Within ML-r2SCAN meta-GGA, a neutral gallium vacancy defect in cubic In3Ga5Se12 (space group Ia-3d) (Ga-rich regime) is found to have a defect formation energy of 3.3 eV.
A neutral Ti vacancy in TiW3C4 (space group Pm-3m) (Ti-rich) was studied in ML-r2SCAN meta-GGA, where its defect formation energy equals 3.4 eV.
Within ML-r2SCAN meta-GGA, a neutral Ca vacancy in CaTe (space group F-43m) (Ca-rich) is found to have a defect formation energy of 5.9 eV.
Within ML-r2SCAN meta-GGA, a neutral C vacancy in CdScTi2C2 (space group P63/mmc) (C-rich) is found to have a defect formation energy of 2.9 eV.
Within ML-r2SCAN meta-GGA, a neutral germanium vacancy defect in orthorhombic Pt5Cu2Ge (space group Pbam) (Ge-rich regime) is found to have a defect formation energy of 2.2 eV.
A neutral oxygen vacancy defect in triclinic LuY2CuO6 (space group P-1) (O-rich regime) was studied in ML-r2SCAN meta-GGA, where its defect formation energy equals 2.2 eV.
A neutral terbium vacancy defect in rhombohedral Tb4CuS3 (space group R-3m) (Tb-rich regime) was studied in ML-r²SCAN+rVV10, where its defect formation energy equals 2.1 eV.
Within ML-r2SCAN meta-GGA, a neutral copper vacancy defect in trigonal Cu2In3 (space group P-3m1) (Cu-rich regime) is found to have a defect formation energy of 0.0 eV.
Within ML-r2SCAN meta-GGA, a neutral nitrogen vacancy defect in monoclinic Ti4N3 (space group C2/m) (N-rich regime) is found to have a defect formation energy of 3.8 eV.
A neutral copper vacancy defect in cubic SmCu4Pd (space group F-43m) (Cu-rich regime) was studied in ML-r2SCAN meta-GGA, where its defect formation energy equals 0.9 eV.
A neutral phosphorus vacancy defect in monoclinic Cd49C17P10 (space group Cm) (P-rich regime) was studied in ML-r2SCAN meta-GGA, where its defect formation energy equals 1.1 eV.
Within ML-r²SCAN+U, a neutral chromium vacancy defect in orthorhombic CrAsO4 (space group Cmcm) (Cr-rich regime) is found to have a defect formation energy of 9.1 eV.
Within ML-r2SCAN meta-GGA, a neutral oxygen vacancy defect in monoclinic Li2Fe2W3TeO16 (space group P2) (O-rich regime) is found to have a defect formation energy of 1.8 eV.
A neutral Cu vacancy in Cu3AsSe4 (space group I-42m) (Cu-rich) was studied in ML-r²SCAN+rVV10, where its defect formation energy equals 0.4 eV.
Within ML-r2SCAN meta-GGA, a neutral oxygen vacancy defect in monoclinic C9H8Cl2O (space group P21/c) (O-rich regime) is found to have a defect formation energy of 3.0 eV.
A neutral nitrogen vacancy defect in orthorhombic CaNb2N4 (space group Pnma) (N-rich regime) was studied in ML-r2SCAN meta-GGA, where its defect formation energy equals 1.8 eV.
Within ML-r2SCAN meta-GGA, a neutral Ni vacancy in Mn6Cu3Ni6Pt8 (space group Pmmm) (Ni-rich) is found to have a defect formation energy of 1.3 eV.
Within ML-r2SCAN meta-GGA, a neutral hafnium vacancy defect in hexagonal YHfIn (space group P-62m) (Hf-rich regime) is found to have a defect formation energy of 2.0 eV.
A neutral O vacancy in Ba13Nd3Tl8Ta8O48 (space group I-4) (O-rich) was studied in ML-r2SCAN meta-GGA, where its defect formation energy equals 1.2 eV.
A neutral nitrogen vacancy defect in cubic Fe3CoN (space group Pm-3m) (N-rich regime) was studied in ML-r2SCAN meta-GGA, where its defect formation energy equals 0.6 eV.
Within ML-r2SCAN meta-GGA, a neutral nitrogen vacancy defect in orthorhombic NaZnAl2N3 (space group Pbam) (N-rich regime) is found to have a defect formation energy of 4.0 eV.
Within ML-r2SCAN meta-GGA, a neutral Bi vacancy in PuHgBi2 (space group P4/nmm) (Bi-rich) is found to have a defect formation energy of 0.8 eV.
Within ML-r2SCAN meta-GGA, a neutral Al vacancy in LaCu4Al8 (space group I4/mmm) (Al-rich) is found to have a defect formation energy of 0.7 eV.
Within ML-r2SCAN meta-GGA, a neutral P vacancy in NiCuP (space group P4/nmm) (P-rich) is found to have a defect formation energy of 1.3 eV.